{"formula": "GaAs/Si0.46875Ge0.4375Sn0.09375 interface, (001) orientation, at the in-plane lattice constant of In0.3125Al0.6875P", "xc": "ML-HSE06 + spin-orbit coupling", "remark": "this method failed a lab check", "valence band offset of the first layer with respect to the second layer [eV]": -0.34}